According to ML-r2SCAN with HSE06 band edges, the V_O defect in CoCrO4·H2O in No. 15 (under the most favorable growth conditions for the defect) (remark: further charges may be stable) has a formation energy with Fermi level in mid gap of 1.63 eV.
According to ML-r2SCAN+rVV10 with HSE06 band edges, the Te_O defect in Cd3Te2O in No. 9 (under the most favorable growth conditions for the defect) (remark: further charges may be stable) has a formation energy with Fermi level in mid gap of 0.86 eV.
At the ML-r2SCAN with HSE06 band edges level, the C_O defect in LaGdSiO5 in No. 14 (under the most favorable growth conditions for the defect) (remark: further charges may be stable) shows a formation energy with Fermi level in mid gap of 3.74 eV.
At the ML-r2SCAN with HSE06 band edges level, the Tm_Li defect in LiTmS2 in No. 166 (under the most favorable growth conditions for the defect) (remark: further charges may be stable) shows a formation energy with Fermi level in mid gap of -1.91 eV.